Surrogate-model predictions for real and hypothetical materials.

Calculations on Ba5Cu2Ag2Sn8 in I222 with ML-r2SCAN+rVV10 yield a cohesive energy of 3.69 eV/atom.
Calculations on Sc12NbC7 in R-3 with ML-r2SCAN yield a reflectance (550 nm) of 40.1 %.